ML-r²SCAN+rVV10 with HSE06 band edges predicts that V on Mg's site in MgCdTe2 [I-42d] (remark: further charges may be stable) has a transition level above valence band (+1/0) of 1.11 eV.
ML-HSE predicts that a niobium dopant on a zirconium site (Nb<sub>Zr</sub>) in ordered PbZr<sub>0.5</sub>Ti<sub>0.5</sub>O<sub>3</sub> [R3m] (remark: further charges may be stable) has a transition level above valence band (+1/0) of 3.27 eV.
ML-r²SCAN with HSE06 band edges predicts that a nitrogen dopant on an oxygen site (N<sub>O</sub>) in ordered Hf<sub>0.75</sub>Zr<sub>0.25</sub>O<sub>2</sub> [P1] (remark: further charges may be stable) has a transition level above valence band (+1/0) of 1.65 eV.
ML-HSE predicts that an aluminum dopant on a zinc site (Al<sub>Zn</sub>) in ordered Mg<sub>0.75</sub>Zn<sub>0.25</sub>O [Pmmm] (remark: further charges may be stable) has a transition level above valence band (+1/0) of 4.92 eV.
ML-r²SCAN+rVV10 with HSE06 band edges gives a scandium dopant on a strontium site (Sc<sub>Sr</sub>) in SrMg<sub>2</sub>As<sub>2</sub> [P-3m1] (remark: further charges may be stable) a transition level above valence band (+1/0) of 1.56 eV.
ML-HSE gives a nitrogen dopant on an oxygen site (N<sub>O</sub>) in Ba<sub>3</sub>Y<sub>2</sub>O<sub>6</sub> [I4/mmm] (remark: further charges may be stable) a transition level above valence band (+1/0) of 1.43 eV.
ML-DD-RSH-CAM predicts that a hafnium-on-nitrogen antisite (Hf<sub>N</sub>) in ScHf<sub>6</sub>N<sub>9</sub> [C2/m] (remark: further charges may be stable) has a transition level above valence band (+1/0) of 1.90 eV.
ML-HSE gives a fluorine dopant on a selenium site (F<sub>Se</sub>) in Rb<sub>2</sub>Pd<sub>3</sub>Se<sub>4</sub> [Fddd] (remark: further charges may be stable) a transition level above valence band (+1/0) of 0.77 eV.
ML-r²SCAN+rVV10 with HSE06 band edges predicts that interstitial hydrogen (H<sub>i</sub>) in ZnGa<sub>2</sub>TeSe<sub>3</sub> [P2/m] (remark: further charges may be stable) has a transition level above valence band (+1/0) of 1.16 eV.
ML-HSE predicts that interstitial gold (Au<sub>i</sub>) in PtS [P4<sub>2</sub>/mmc] (remark: further charges may be stable) has a transition level above valence band (+1/0) of 1.58 eV.
ML-r²SCAN with HSE06 band edges gives a lanthanum dopant on a strontium site (La<sub>Sr</sub>) in SrGaTaO<sub>5</sub> [C2/c] (remark: further charges may be stable) a transition level above valence band (+1/0) of 4.87 eV.
ML-HSE gives a bromine dopant on a sulfur site (Br<sub>S</sub>) in ordered Be<sub>7</sub>CdSi<sub>0.5</sub>Ge<sub>3.5</sub>S<sub>16</sub> [I-42m] (remark: further charges may be stable) a transition level above valence band (+1/0) of 2.36 eV.